crystal & space group & method & result \\
\hline
Ag2Hf(AsO4)2 & P-3 & ML-DFT-r2SCAN & formation energy with spin-orbit coupling -1.70 eV/atom \\
Hf$_{3}$Fe$_{3}$Co$_{2}$Si$_{3}$Ni & Pca2$_{1}$, #29 & ML-DFT-r2SCAN & wavelength (dip in reflectance) 514 nm \\